## a-(SiO2)0.678(Ta2O5)0.149(SrO)0.172
an ML model of a learned potential results
mass per unit volume: 4.0 g cm⁻³

## melt-quenched amorphous La2O3–Al2O3–SiO2 (29.7 mol% La2O3, 26.6 mol% Al2O3, 43.8 mol% SiO2)
an ML model of a learned potential results
mass per unit volume: 4.2 g cm⁻³

## amorphous Si56Y35Au9 oxynitride with 21% N
an ML model of a learned potential results
mass per unit volume: 3.9 g cm⁻³

## a-Ga13Te81Se6
an ML model of a learned potential results
mass per unit volume: 5.5 g cm⁻³

## a-Si0.65Sc0.29Mg0.06O1.443N0.235
an ML model of a learned potential results
mass per unit volume: 2.8 g cm⁻³

## melt-quenched amorphous Ga0.81Al0.19O0.86N0.42
an ML model of a learned potential results
mass per unit volume: 4.2 g cm⁻³

## a-As63Sb7Se30
an ML model of a learned potential results
mass per unit volume: 4.6 g cm⁻³

## a-Ge22Sb26Te22Se30
an ML model of a learned potential results
mass per unit volume: 5.3 g cm⁻³